Machine-learning estimates, not calculations

According to surrogate HSE06, Mo incorporated on the Ga sublattice paired with H at an interstitial site in β-gallium(III) oxide has an Eb (Mo_Ga^• + H_i^• → (Mo_Ga–H_i)^••, positive = bound) of -0.32 eV. At the surrogate HSE06 level, Hf incorporated on the Ge sublattice paired with W incorporated on the Ge sublattice in alpha-quartz germania in P3121, No. 152 shows an Eb (neutral defects, positive = bound) of 0.31 eV. At the surrogate HSE06 level, Hf incorporated on the Zn sublattice paired with Lu incorporated on the Zn sublattice in ZnO (zinc oxide) shows an Eb (Hf_Zn^•• + Lu_Zn^• → (Hf_Zn–Lu_Zn)^•••, positive = bound) of -0.82 eV. At the ML-estimated r2SCAN level, Ni migration by the interstitial mechanism in GaN in P63mc (wurtzite, charge +1) shows a migration barrier of 0.81 eV. According to estimated HSE06, Cr at an interstitial site paired with Cu at an interstitial site in Ge (germanium) has an Eb (neutral defects, positive = bound) of 0.49 eV. According to ML-predicted HSE06, Ni incorporated on the Al sublattice paired with a N vacancy in AlN (aluminum nitride) (remark: shallow levels aren't counted) has a (0/-) defect level above the top of the valence band of 4.02 eV. At the ML-estimated r2SCAN level, V_Ti-mediated Mn_Ti diffusion in Ti (titanium) in P63/mmc, No. 194 (hcp) shows a migration barrier of 0.7 eV. At the ML-HSE06 level, Nb on Hf's site next to Ti on Hf's site in monoclinic HfO2 in P21/c shows an Eb (Nb_Hf′ + Ti_Hf′′ → (Nb_Hf–Ti_Hf)′′′, positive = bound) of -0.35 eV. According to ML-predicted HSE06, substitutional Pd paired with substitutional Pd in Si (silicon) (remark: shallow levels aren't counted) has a (+/0) defect level above the top of the valence band of 0.27 eV. According to estimated HSE06, I on O's site next to Na on Al's site in alpha-Al2O3 in R-3c has an Eb (Fermi level at the conduction band minimum, positive = bound) of 0.33 eV. At the ML-predicted r2SCAN level, V_Ta-mediated Au_Ta diffusion in TaC (tantalum carbide) in Fm-3m, No. 225 (rock-salt) shows a migration barrier of 4.49 eV. At the surrogate HSE06 level, F on Sb's site next to interstitial N in zinc-blende GaSb in F-43m shows an Eb (F_Sb^•• + N_i′ → (F_Sb–N_i)^•, positive = bound) of 1.66 eV. According to ML-predicted r2SCAN, As diffusing interstitially in SiC (silicon carbide) in F-43m, No. 216 (3C, q = -1) has a migration barrier of 1.83 eV. According to estimated HSE06, In incorporated on the Zr sublattice paired with Fe at an interstitial site in monoclinic zirconium dioxide in P21/c, No. 14 (remark: shallow levels aren't counted) has a (+/0) defect level below the bottom of the conduction band of 2.69 eV. According to surrogate HSE06, B incorporated on the Si sublattice paired with F incorporated on the Ge sublattice in zinc-blende SiGe (ordered arrangement of the alloy atoms) has an Eb (Fermi level at the conduction band minimum, positive = bound) of 0.23 eV. At the ML-HSE06 level, P incorporated on the Y sublattice paired with Fe at an interstitial site in cubic yttria in Ia-3, No. 206 (remark: shallow levels aren't counted) shows a (4+/3+) defect level above the top of the valence band of 1.75 eV. According to ML-estimated HSE06, substitutional S paired with Be at an interstitial site in cubic diamond (carbon) (remark: shallow levels aren't counted) has a (+/0) defect level above the top of the valence band of 3.38 eV. At the ML-estimated HSE06 level, Be on O's site next to interstitial Na in wurtzite BeO in P63mc (remark: shallow levels aren't counted) shows a (5+/3+) defect level below the bottom of the conduction band of 8.18 eV. At the ML-HSE06 level, K incorporated on the Ga sublattice paired with Zr incorporated on the Ga sublattice in CuAu-I ordered InGaAs2 (ordered arrangement of the alloy atoms) shows an Eb (K_Ga′ + Zr_Ga^• → (K_Ga–Zr_Ga)^×, positive = bound) of 0.32 eV. According to ML-HSE06, B incorporated on the Si sublattice paired with a Si vacancy in low quartz (silica) (remark: shallow levels aren't counted) has a (2-/3-) defect level above the top of the valence band of 5.16 eV. According to surrogate HSE06, C at an interstitial site paired with an O self-interstitial in romarchite (tin monoxide) has an Eb (neutral defects, positive = bound) of 1.66 eV. At the surrogate HSE06 level, Be incorporated on the Mo sublattice paired with Nb incorporated on the Mo sublattice in 2H-molybdenum disulphide in P63/mmc, No. 194 shows an Eb (Be_Mo^× + Nb_Mo′ → (Be_Mo–Nb_Mo)′, positive = bound) of 0.2 eV. According to ML-estimated HSE06, P incorporated on the Si sublattice paired with K at an interstitial site in β-silicon nitride (remark: shallow levels aren't counted) has a (2-/4-) defect level above the top of the valence band of 5.72 eV. According to surrogate HSE06, Fe incorporated on the Sn sublattice paired with La incorporated on the Sn sublattice in rutile tin dioxide has an Eb (neutral defects, positive = bound) of 1.14 eV.